Estimates from a network trained on simulations for known or invented materials.

ML-r²SCAN with HSE06 band edges run on HfRh on ZnTe(001) (remark: this method failed a lab check) finished: φBn = 1.1 eV
ML-r²SCAN with HSE06 band edges run on YTe–GaAs(001) interface (remark: this method failed a lab check) finished: φBn = 0.5 eV
ML-r²SCAN with HSE06 band edges run on Mo2C on GaN(10-10) (remark: this method failed a lab check) finished: φBn = 0.9 eV
ML-r²SCAN with HSE06 band edges run on Ti3Pt–Cd2SeTe(001) interface (remark: this method failed a lab check) finished: φBn = 0.0 eV
ML-r²SCAN with HSE06 band edges run on CuTe–Si(001) interface (remark: this method failed a lab check) finished: φBn = 0.4 eV
ML-r²SCAN with HSE06 band edges run on Hf5Sn3–3C-SiC(110) interface (remark: this method failed a lab check) finished: φBn = 0.4 eV
ML-r²SCAN with HSE06 band edges run on V2AlC on 3C-SiC(001) (remark: this method failed a lab check) finished: φBn = 0.3 eV
ML-r²SCAN with HSE06 band edges run on PtSi–N-terminated diamond(110) interface (remark: this method failed a lab check) finished: φBn = 2.3 eV
ML-r²SCAN with HSE06 band edges run on Ti2Ga–H-terminated diamond(111) interface (remark: this method failed a lab check) finished: φBn = 4.8 eV
ML-r²SCAN with HSE06 band edges run on Y2In–CdSe(0001) interface (remark: this method failed a lab check) finished: φBn = -0.6 eV
ML-r²SCAN with HSE06 band edges run on Ti3Ir on diamond(111) (remark: this method failed a lab check) finished: φBn = 3.9 eV
ML-r²SCAN with HSE06 band edges run on BaGe on In2AsP(001) (remark: this method failed a lab check) finished: φBn = -0.3 eV